A fitted model's guesses for materials that may not exist (not simulated directly):

[ML-r²SCAN] YAgPt6 (No. 123): predicted band gap = 0.00 eV